Surrogate-model predictions

{"formula": "YZn(110) [Pm3̄m]/Ti₃B₄(001) [Immm]", "xc": "estimated r²SCAN+rVV10", "work of separation [J/m^2]": 2.55}
{"formula": "Hf₃AlN(021) [Cmcm]/Ag(110) [Fm3̄m]", "xc": "estimated r²SCAN+rVV10", "work of separation [J/m^2]": 2.68}
{"formula": "P63/mmc Ti2InN(0001) on R-3m MgB9N(0001)", "xc": "estimated r²SCAN+rVV10", "remark": "this method failed a lab check: work of separation", "work of separation [J/m^2]": 3.76}
{"formula": "ThIr₅(0001) [P6/mmm]/Pt₂Si(101) [I4/mmm]", "xc": "estimated r²SCAN+rVV10", "work of separation [J/m^2]": 3.66}
{"formula": "ZrH₂(101) [I4/mmm]/In(001) [I4/mmm]", "xc": "estimated r²SCAN+rVV10", "work of separation [J/m^2]": 1.65}
{"formula": "Fe(110) [Im3̄m]/TmTl(110) [Pm3̄m]", "xc": "estimated r²SCAN+rVV10", "work of separation [J/m^2]": 3.03}
{"formula": "TiW(110) [Fd3̄m] [bcc (110)]/ZnSnSb₂(101) [I4̄2d]", "xc": "estimated r²SCAN+rVV10", "remark": "this method failed a lab check: work of separation", "work of separation [J/m^2]": 2.45}
{"formula": "IrGe(001) [Pnma]/Ge(100) [Fd3̄m]", "xc": "estimated r²SCAN+rVV10", "remark": "this method failed a lab check: work of separation", "work of separation [J/m^2]": 2.16}
{"formula": "NiMnSb(100) [F4̄3m]/LaOS(201) [Cmce]", "xc": "estimated r²SCAN+rVV10", "remark": "this method failed a lab check: work of separation", "work of separation [J/m^2]": 1.86}
{"formula": "AgMg(110) in contact with BaF₂(110)", "xc": "estimated r²SCAN+rVV10", "remark": "this method failed a lab check: a work of adhesion's change between two substrates", "work of separation [J/m^2]": 0.7}
{"formula": "Fd-3m ZrMo2(111) on R-3m Sr3V2O8(0001)", "xc": "estimated r²SCAN+rVV10", "remark": "this method failed a lab check: work of separation", "work of separation [J/m^2]": 2.08}
{"formula": "SnF₄(001) [I4/mmm]/MgO(100) [Fm3̄m]", "xc": "estimated r²SCAN+rVV10", "work of separation [J/m^2]": 0.52}